These calculated values have been blurred a little, so none is exact

Within approximate HSE, C on Ga's site next to a vacancy of Ga in wurtzite GaN (P63mc) is found to have a pair binding energy (positive means attraction) for C_Ga^{•} + V_Ga^{×} → (C_Ga-V_Ga)^{•} of 1.62 eV.
The Ti_Hf-Sn_Hf associate in monoclinic HfO2 was studied in approximate HSE, where its pair binding energy (positive means attraction) for Sn_Hf^{×} + Ti_Hf′ → (Sn_Hf-Ti_Hf)′ equals 0.34 eV.
Within approximate HSE, the O_i-Mg_Si associate in 4H-SiC is found to have a pair binding energy (positive means attraction) for Fermi energy at the conduction band edge of -0.8 eV.
Within approximate r²SCAN, Nb-vacancy-assisted migration of Nb-site Ge in bcc Nb (Im-3m, #229) is found to have a migration barrier for 3D diffusion of 0.53 eV.
Migration of the Sn interstitial in zinc blende InP (F-43m, #216) (doubly positive) was studied in approximate HSE, where its migration barrier for 3D diffusion equals 1.02 eV.
Within approximate HSE, the Y_Hf-Al_Hf associate in ZrHfO4 (Pc, #7) (an ordered alloy) is found to have a pair binding energy (positive means attraction) for Fermi energy at the conduction band edge of -0.33 eV.
The Zn_In-W_In associate in bixbyite In2O3 (Ia-3, #206) was studied in approximate HSE (remark: the host may rearrange around Zn_In(+1)), where its pair binding energy (positive means attraction) for Fermi level at the host's own trapped hole's level equals 0.38 eV.
The S_O-As_Si associate in α-quartz SiO2 (P3221, #154) was studied in approximate HSE, where its pair binding energy (positive means attraction) for neutral pair from neutral constituents equals 0.55 eV.
Within approximate HSE, the Li_i-C_As associate in cubic GaAs is found to have a pair binding energy (positive means attraction) for neutral pair from neutral constituents of 2.22 eV.
The Hf_Al-Ca_Al associate in w-AlN was studied in approximate HSE, where its pair binding energy (positive means attraction) for Ca_Al′ + Hf_Al^{×} → (Ca_Al-Hf_Al)′ equals -0.3 eV.
Within approximate HSE, the Zn_Ga-Si_Ga associate in zinc blende GaP (F-43m, #216) is found to have a pair binding energy (positive means attraction) for Si_Ga^{•} + Zn_Ga′ → (Si_Ga-Zn_Ga)^{×} of -0.02 eV.
The V_O-Y_Hf associate in HfSiO4 (I41/amd, #141) was studied in approximate HSE, where its (1-/2-) thermodynamic transition level above the valence band edge equals 6.8 eV.
The V_O-Ga_Zn associate in ZnGaInO4 (P2/m, #10) (an ordered alloy) was studied in approximate HSE, where its (3+/1+) thermodynamic transition level above the valence band edge equals 1.91 eV.
The V_O-F_O associate in cubic Y2O3 was studied in approximate HSE, where its pair binding energy (positive means attraction) for F_O^{•} + V_O^{••} → (F_O-V_O)^{•••} equals -0.66 eV.
Within approximate HSE, the V_W-V_W associate in 2H-WS2 is found to have a pair binding energy (positive means attraction) for neutral pair from neutral constituents of 2.73 eV.
Ge on Al's site next to Zr on Al's site in α-Al2O3 (R-3c) was studied in approximate HSE, where its (2+/0) thermodynamic transition level above the valence band edge equals 4.74 eV.
O-vacancy-assisted migration of O-site F in β-Ga2O3 (C2/m, #12) (triply positive) was studied in approximate HSE (remark: The guest and the vacancy have formal charges of one sign, so they may repel, and be kept together only by the definition), where its ΔE_m ([0 1 0] direction) equals 1.29 eV.
Migration of the F interstitial in zinc blende BN (F-43m, #216) (singly positive) was studied in approximate HSE (remark: r2SCAN's barrier changed by +0.38 eV from the smaller supercell to the larger, so it may not be converged in the cell's size), where its migration barrier for 3D diffusion equals 2.32 eV.
Within approximate HSE, the S_Si-S_Si associate in diamond cubic Si (Fd-3m, #227) is found to have a pair binding energy (positive means attraction) for S_Si^{×} + S_Si^{×} → (S_Si-S_Si)^{×} of 2.44 eV.
Within approximate HSE, the Ti_Si-C_N associate in beta-Si3N4 is found to have a pair binding energy (positive means attraction) for neutral pair from neutral constituents of 0.21 eV.
Cu-vacancy-assisted migration of Cu-site W in fcc Cu (Fm-3m, #225) was studied in approximate r²SCAN, where its migration barrier for 3D diffusion equals 0.91 eV.
The Ga_Ge-Al_Ge associate in rutile GeO2 was studied in approximate HSE, where its (0/1-) thermodynamic transition level above the valence band edge equals 0.64 eV.
Within approximate HSE, the V_S-Nb_Mo associate in 2H-MoS2 (P63/mmc, #194) is found to have a (0/1-) thermodynamic transition level above the valence band edge of 0.2 eV.
Within approximate HSE, the V_O-N_O associate in Si2N2O (Cmc21, #36) is found to have a pair binding energy (positive means attraction) for N_O^{×} + V_O^{••} → (N_O-V_O)^{••} of 0.31 eV.
Within approximate HSE, the V_Sr-F_O associate in tetragonal TiSrO3 (remark: sensitive to the host's soft mode; the perfect host can distort, which the reference lacks; the host may rearrange around v_Sr(0)) is found to have a pair binding energy (positive means attraction) for neutral pair from neutral constituents of 2.5 eV.
Au-vacancy-assisted migration of Au-site Ti in fcc Au (Fm-3m, #225) was studied in approximate r²SCAN, where its migration barrier for 3D diffusion equals 0.99 eV.
Within approximate r²SCAN, Ti-vacancy-assisted migration of Ti-site Sc in rutile TiO2 (P42/mnm, #136) (net charge -5) (remark: The guest and the vacancy have formal charges of one sign, so they may repel, and be kept together only by the definition) is found to have a migration barrier for 3D diffusion of 1.57 eV.
Within approximate HSE, B on Be's site next to a vacancy of Be in wurtzite BeO (P63mc) is found to have a (0/1-) thermodynamic transition level below the conduction band edge of 7.2 eV.
Within approximate HSE, a V_Te center in zinc blende ZnTe (remark: v_Te can rearrange into a lower defect) is found to have a (2+/0) thermodynamic transition level above the valence band edge of 0.41 eV.
Within approximate HSE, the Al_Zr-Al_Zr associate in monoclinic ZrO2 (P21/c, #14) (remark: the host may rearrange around Al_Zr–Al_Zr(+1); a lower state of Al_Zr–Al_Zr(+1) may be missing; the host may rearrange around Al_Zr(+1)) is found to have a pair binding energy (positive means attraction) for Al_Zr^{×} + Al_Zr^{•} → (Al_Zr-Al_Zr)^{•} of 2.31 eV.
The V_S-V_S associate in zinc blende ZnS was studied in approximate HSE, where its (2+/0) thermodynamic transition level above the valence band edge equals 1.76 eV.
Within approximate HSE, the S_O-S_O associate in wurtzite ZnO is found to have a pair binding energy (positive means attraction) for S_O^{×} + S_O^{×} → (S_O-S_O)^{×} of 0.13 eV.